Estimates, from a fitted model

For each compound: ML-estimated thermal conductivity [W/(m K)]; ML-estimated polycrystalline bulk modulus [GPa]
KLi3S0.8Te1.2: 2.37, 26.1
Cd0.94Mn0.06Se: 3.84, 53
BiPSe3: 0.90, 34.3
ordered Sn0.5Ge0.5O2: 36.9, 223
Li6Mn0.32Zn3B3.68O12: 4.41, 80
B4Ce4I5: 3.50, 35.6
Na2PtS2: 1.92, 43.5
Ca0.18Sr0.82F2: 3.58, 73